Calculated results with some random noise added

Q: What does approximate HSE06 give for a N_O substitution in bixbyite In2O3?
A: The +3/+2 thermodynamic level (from VBM) is 1.25 eV.

Task: estimate the approximate HSE06 result for C on N's site next to a vacancy of Ga in wurtzite GaN (remark: C_N–v_Ga(+4) can rearrange into a lower defect; C_N–v_Ga(+2) can rearrange into a lower defect; C_N–v_Ga can rearrange into a lower defect).
Answer: transition level above valence band (+4/+2) 0.5 eV

Q: What does approximate HSE06 give for the first-neighbour pair formed by a single Mg atom replacing Hf and the Y_Hf substitutional defect in polar orthorhombic HfO2?
A: The thermodynamic charge transition level (0/-1) from the valence band is 0.93 eV.

Task: estimate the approximate HSE06 result for an empty C lattice site adjacent to the B-on-C substitution in C in Fd-3m (remark: B_C–v_C(-3) may not be converged).
Answer: energy of the -2/-3 transition above the valence band top 4.92 eV

Task: estimate the approximate HSE06 result for a nearest-neighbor pair of substitutional tantalum on the zirconium sublattice and gallium replacing a zirconium atom in monoclinic ZrO2 (remark: some electrons of Ga_Zr–Ta_Zr(-3) may be the host's own).
Answer: thermodynamic -1/-3 level above the valence band 5.21 eV

Q: What does approximate HSE06 give for an extra H atom between lattice sites next to a vacancy on the C sublattice in 3C-SiC (remark: the atom fills the vacancy)?
A: The ε(+3/+1) above the valence band maximum is 0.69 eV.

Task: estimate the approximate HSE06 result for an Al atom occupying a Hf site paired with a H interstitial in HfZrO4 in Pc (an ordered alloy).
Answer: +1/0 ionization level above the VBM 0.33 eV

Q: What does approximate HSE06 give for the K interstitial with C on the Si sublattice as its nearest neighbour in α-quartz SiO2 in P3221?
A: The +2/+1 thermodynamic level (from VBM) is -0.07 eV.